Surrogate-model predictions

ML-r²SCAN+rVV10 gives MgSe(100)/Rb2Te(110) a work of separation (WoS) of 0.32 J m-2.
ML-r²SCAN+rVV10 gives MoP(10-11)/PtSi(011) a work of separation (WoS) of 2.74 J m-2.
ML-r²SCAN+rVV10 predicts that AlSb(100)/Ba2PdF6(100) has a work of separation (WoS) of 1.61 J m-2.
ML-r²SCAN+rVV10 gives R-3m Sb(01-15) on P63mc CdSe(0001)A (remark: this method failed a lab check: work of separation) a work of separation (WoS) of 0.65 J m-2.
ML-r²SCAN+rVV10 predicts that RuAl(111)/MoSe2(0001) (remark: this method failed a lab check: work of separation) has a work of separation (WoS) of 1.37 J m-2.
ML-r²SCAN+rVV10 gives P-3m1 Sm2O2Se(01-11) on Pnnm In4Se3(100) a work of separation (WoS) of 0.68 J m-2.
ML-r²SCAN+rVV10 predicts that Pm-3m ScAl3(110) on Im-3m Nb(111) has a work of separation (WoS) of 3.79 J m-2.
ML-r²SCAN+rVV10 predicts that monoclinic tungsten trioxide-structured WO3(010) with a Ni(001) overlayer (remark: this method failed a lab check: a work of adhesion's change between two substrates) has an interfacial cleavage energy of 1.11 J m-2.
ML-r²SCAN+rVV10 predicts that Zr(0001) on TaN(10−10) (tungsten carbide structure) (remark: this method has passed no lab check, and failed one on pairs that react) has an interfacial cleavage energy of 4.1 J m-2.
ML-r²SCAN+rVV10 predicts that VB(010)/AgInS2(110) (remark: this method failed a lab check: work of separation) has a work of separation (WoS) of 2.5 J m-2.
ML-r²SCAN+rVV10 predicts that LaPb3(100)/MnPt(110) has a work of separation (WoS) of 2.27 J m-2.
ML-r²SCAN+rVV10 gives Tm(10-10)/Mg(10-11) a work of separation (WoS) of 1.83 J m-2.
ML-r²SCAN+rVV10 gives Zr(0001)/RbSmS2(0001) (remark: this method failed a lab check: work of separation) a work of separation (WoS) of 0.31 J m-2.
ML-r²SCAN+rVV10 predicts that Co2FeAl(111)/NbTe4(100) has a work of separation (WoS) of 2.03 J m-2.
ML-r²SCAN+rVV10 gives TaN-terminated TaN(0001) (ε-TaN type) with a Pt(001) overlayer (remark: this method has passed no lab check, and failed one on pairs that react) an interfacial cleavage energy of 2.69 J m-2.
ML-r²SCAN+rVV10 predicts that PtS(001)/SrO(100) has a work of separation (WoS) of 0.52 J m-2.
ML-r²SCAN+rVV10 predicts that In(001)/Bi2Ir2O7(100) has a work of separation (WoS) of 2.14 J m-2.
ML-r²SCAN+rVV10 predicts that LaMg2(110)/InAs(110) (remark: this method failed a lab check: work of separation) has a work of separation (WoS) of 1.88 J m-2.
ML-r²SCAN+rVV10 predicts that FeAl6(001)/Nb2C(201) has a work of separation (WoS) of 3.81 J m-2.
ML-r²SCAN+rVV10 gives Nb(111)/YP(100) a work of separation (WoS) of 2.24 J m-2.
ML-r²SCAN+rVV10 predicts that I4/m Hf5Te4(110) on Fd-3m ZrMo2(100) has a work of separation (WoS) of 2.26 J m-2.
ML-r²SCAN+rVV10 predicts that Ru7B3(0001)/Xe(111) (remark: this method failed a lab check: work of separation) has a work of separation (WoS) of 0.4 J m-2.
ML-r²SCAN+rVV10 gives Ta5Ge3(101)/AgCoO2(0001) (remark: this method failed a lab check: work of separation) a work of separation (WoS) of 2.66 J m-2.
ML-r²SCAN+rVV10 gives HfIr3(111)/PbClF(001) (remark: this method failed a lab check: work of separation) a work of separation (WoS) of 1.04 J m-2.